Machine-learning estimates, not calculations

ML-estimated HSE06 run on monoclinic HfO2, Re on Hf's site next to interstitial Ni finished: binding energy for E_F pinned at the host's own trapped hole's level = -3.49 eV
ML-predicted r2SCAN run on SiC (P63mc), migration of interstitial O, 4H, charge +2 finished: activation energy for migration = 3.03 eV
estimated HSE06 run on corundum (Al2O3), Ni at a site normally held by Al as a nearest neighbour of the Mg-on-Al substitution (remark: shallow levels aren't counted) finished: 0/-1 level, VBM-referenced = 1.54 eV